Machine-learning estimates, not calculations

| formula | method | remark | work of separation [J/m²] |
|---|---|---|---|
| Ta2Se(001)/GeAsSe(001) | ML-predicted r²SCAN+rVV10 | this method failed a lab check: work of separation | 0.35 |
| Zr2Se(010)/Ir(111) | ML-predicted r²SCAN+rVV10 | - | 4.56 |
| FeB(001)/Pt2Si3(0001) | ML-predicted r²SCAN+rVV10 | - | 2.95 |
| PtAl(110)/AlTaO4(010) | ML-predicted r²SCAN+rVV10 | this method failed a lab check: work of separation | 1.87 |
| Cu(100)/La2Sn2O7(100) | ML-predicted r²SCAN+rVV10 | this method failed a lab check: work of separation | 1.16 |
| hexagonal Co(0001)/SiO2(001) (P41212) | ML-predicted r²SCAN+rVV10 | this method failed a lab check: work of separation | 1.97 |
| LaPd3(110)/PtAs2(100) | ML-predicted r²SCAN+rVV10 | this method failed a lab check: work of separation | 2.46 |
| cubic TaN(100)/YbHg(110) | ML-predicted r²SCAN+rVV10 | - | 1.76 |
| β-MoTe2(001)/TaB2(10-11) | ML-predicted r²SCAN+rVV10 | - | 0.57 |
| TiAl3(112)/NiAs(10-10) | ML-predicted r²SCAN+rVV10 | - | 2.21 |
| Pd3P2S8(0001)/CaZn2P2(0001) | ML-predicted r²SCAN+rVV10 | - | 0.17 |
| Nb3B4(001)/HfSi(001) | ML-predicted r²SCAN+rVV10 | - | 3.74 |
| SrTiO3(100)/AlGaAs2(112) [zincblende (110)] | ML-predicted r²SCAN+rVV10 | - | 0.91 |
| LaZn(100)/SiO2(001) (I-42d) | ML-predicted r²SCAN+rVV10 | this method failed a lab check: work of separation | 2.75 |
| TaB(001)/Ti2AlN(0001) | ML-predicted r²SCAN+rVV10 | - | 4.75 |
| ThN(100)/MoN(10-10) | ML-predicted r²SCAN+rVV10 | - | 3.05 |